Estimated by a model fitted to DFT

{"formula": "4H-SiC", "sg": "P63mc", "case": "B on Si's site next to interstitial K", "xc": "ML-estimated HSE06", "binding energy of the complex for (B_Si-K_i) (q = 0) formed from B_Si (q = -1) + K_i (q = +1) (isolated defects minus complex) [eV]": 0.94}
{"formula": "HfO2", "sg": "Pca21, no. 29", "case": "complex formed by a Li-for-Hf substitution and a vanadium interstitial", "xc": "ML-estimated HSE06", "binding energy of the complex for neutral defects (isolated defects minus complex) [eV]": 8.99}